monoclinic MgHgSbTe3 (space group Cc) | ML-DFT-r2SCAN | r2SCAN high-frequency relative permittivity 12.2
double-layer GaSSe | ML-r2SCAN+rVV10 (remark: this method failed a lab check) | separation work 0.268 J/m²
cubic GaAs(111)B/rhombohedral Bi2Te2S(0001) junction | ML-r2SCAN+rVV10 (remark: this method failed a lab check) | interface separation energy 0.37 J/m²
rhombohedral Ho3Mn3Fe3Si2PC3 (0001) surface (space group R-3m) | ML-DFT-r2SCAN | WF 3.73 eV
monoclinic Si9AgSb2Te11Se (space group Cm) | ML-r2SCAN+rVV10 | plasma frequency 2.03 eV
tetragonal NaInTe2 (110) surface (space group I4/mcm) | an ML model of the study of adsorption in HSE06 (starting from r2SCAN's structures) | CO adsorption energy (HSE06) -0.16 eV
monoclinic ScTi6N (space group C2/c), neutral vacancy on the Sc sublattice, scandium chemical potential at its upper limit | ML-DFT-r2SCAN | E_form 2.97 eV
ZrSe3 monolayer contacted by Bi(01-12) | ML-r2SCAN+rVV10 | work of separation without relaxation 0.52 J/m²